Formula & Symmetry & Theory & Remark & Result \\
\hline
a-Ta–Si–Ti–O (17.4 at.% Ta, 11.3 at.% Si, 1.8 at.% Ti and 69.6 at.% O) & - & ML-DFT-r2SCAN & a learned potential made the glass & energy of formation (E$_{form}$) -2.92 eV atom⁻¹ \\
In$_x$Ga$_{1-x}$As (x = 0.875)–Al$_{0.625}$Ga$_{0.375}$As$_{0.4375}$Sb$_{0.5625}$ heterointerface, (001) orientation, at the in-plane lattice constant of InP & - & ML-HSE06 with spin–orbit coupling & this method failed a lab check & ΔE$_c$ (Al$_{0.625}$Ga$_{0.375}$As$_{0.4375}$Sb$_{0.5625}$ relative to In$_{0.875}$Ga$_{0.125}$As) 1.21 eV \\
(013) orthorhombic Th$_2$HfO$_6$ surface & Immm & ML-DFT-r2SCAN & - & γ$_{surf}$ 0.96 J m⁻² \\
Bi2O2IBr & P4mm & ML-r²SCAN+rVV10 & without LO-TO splitting & highest phonon wavenumber at q = 0 (without LO–TO splitting) 451 cm-1 \\